Estimates for ideal, clean interfaces

crystal & functional & remark & work of separation [J/m2] \\
\hline
I4/mmm Hf$_3$Te$_2$(001)/C2/c strontium germanate (11-1) junction & estimated r2SCAN+rVV10 & this method failed a lab check: work of separation & 0.41 \\